Estimated by a model fitted to DFT

crystal & functional & remark & work of separation [J/m²] \\
\hline
orthorhombic MgB$_{7}$(010)/cubic RbGeI$_{3}$(110) interface & surrogate r2SCAN+rVV10 & - & 1.45 \\
cubic VTc(111)/cubic C(100) interface & surrogate r2SCAN+rVV10 & this method failed a lab check: work of separation & 4.68 \\
trigonal Zr$_{5}$Te$_{6}$(10-10)/cubic Th(111) interface & surrogate r2SCAN+rVV10 & - & 1.68 \\
hexagonal Er(0001)/rhombohedral RbPrSe$_{2}$(10-14) interface & surrogate r2SCAN+rVV10 & this method failed a lab check: work of separation & 1.09 \\
rhombohedral RbHoS$_{2}$(10-14)/orthorhombic CsS(101) interface & surrogate r2SCAN+rVV10 & - & 0.31 \\
cubic SrTl(110)/tetragonal InBi(001) interface & surrogate r2SCAN+rVV10 & - & 0.91 \\
tetragonal Nb$_{5}$Te$_{4}$(110)/orthorhombic ZrSi$_{2}$(001) interface & surrogate r2SCAN+rVV10 & - & 1.68 \\
hexagonal SrAgP(10-10)/trigonal PbSb$_{2}$O$_{6}$(11-20) interface & surrogate r2SCAN+rVV10 & - & 0.96 \\
Pbcn Rh2S3(001) on Pm-3m CsAu(110) & surrogate r2SCAN+rVV10 & - & 0.98 \\
tetragonal TiGa$_{3}$(112)/cubic HfMo$_{2}$(100) interface & surrogate r2SCAN+rVV10 & - & 4.37 \\
tetragonal Zr$_{5}$Te$_{4}$(110)/orthorhombic ScGe$_{2}$(010) interface & surrogate r2SCAN+rVV10 & - & 1.51 \\
rhombohedral Ni$_{3}$Se$_{2}$(10-11)/orthorhombic SiSe$_{2}$(110) interface & surrogate r2SCAN+rVV10 & this method failed a lab check: work of separation & 0.53 \\
P63/mmc Er(10-10) on C2/m NbSb2(20-1) & surrogate r2SCAN+rVV10 & - & 2.57 \\
Fd-3m LaNi2(111) on F-43m TaRuSb(100) & surrogate r2SCAN+rVV10 & this method failed a lab check: work of separation & 2.25 \\
rhombohedral InF$_{3}$(10-14)/cubic Gd$_{2}$Sn$_{2}$O$_{7}$(110) interface & surrogate r2SCAN+rVV10 & - & 2.02 \\
Pm-3m Cu3Au(100) on R-3m LaCuO2(01-12) & surrogate r2SCAN+rVV10 & this method failed a lab check: work of separation & 1.27 \\